Estimated by a model fitted to DFT

* SrS$_{2}$(112) on an InGaP$_{2}$(001) [zincblende (100)] substrate: ML-r2SCAN+rVV10 ideal work of separation 0.94 J/m^2
* ZnGeO$_{3}$(0001) on a rhombohedral MoS$_{2}$(0001) substrate: ML-r2SCAN+rVV10 ideal work of separation 0.52 J/m^2
* P63/mmc Ti2GaN(0001) on I4/mmm K2MgH4(001): ML-r2SCAN+rVV10 (remark: this method failed a lab check: work of separation) ideal work of separation 0.46 J/m^2
* Li$_{3}$Sb(111) on a Mg$_{4}$Nb$_{2}$O$_{9}$(0001) substrate: ML-r2SCAN+rVV10 ideal work of separation 1.25 J/m^2
* Fm-3m Al(100) on Pbcn FeAl3Si2(001): ML-r2SCAN+rVV10 ideal work of separation 2.07 J/m^2
* P21/c MoO2(100) on Im-3m Cr(100): ML-r2SCAN+rVV10 ideal work of separation 2.53 J/m^2
* NdMg$_{2}$(110) on a Co$_{2}$MnSn(100) substrate: ML-r2SCAN+rVV10 ideal work of separation 3.12 J/m^2
* Cmcm BaPd(111) on Cmcm HfGe2(001): ML-r2SCAN+rVV10 ideal work of separation 1.7 J/m^2